Surrogate-model predictions

crystal & theory & remark & interfacial work of separation [J/m^2] \\
\hline
Pm-3m FeNi3(100) on Pnma Cr3C2(001) & ML-r2SCAN+rVV10 & - & 5.4 \\
cubic LaPd$_3$(111)/rhombohedral InF$_3$(11-20) interface & ML-r2SCAN+rVV10 & this method failed a lab check: work of separation & 1.6 \\
Pm-3m AuZn(110) on I41/amd GdVO4(100) & ML-r2SCAN+rVV10 & this method failed a lab check: work of separation & 0.7 \\
rhombohedral GeTe(11-20)/rhombohedral KYS$_2$(10-14) interface & ML-r2SCAN+rVV10 & - & 0.5 \\
Cd(0001) deposited on In$_2$O$_3$(11−20) (corundum type) & ML-r2SCAN+rVV10 & this method failed a lab check: a work of adhesion's change between two substrates & 0.9 \\
tetragonal Co$_2$B(101)/tetragonal VNi$_3$(101) interface & ML-r2SCAN+rVV10 & - & 5.7 \\
Fm-3m TaN(100) on Pnma Pd3B(110) & ML-r2SCAN+rVV10 & - & 2.8 \\
cubic SrTe(100)/cubic PbSe(110) interface & ML-r2SCAN+rVV10 & - & 0.5 \\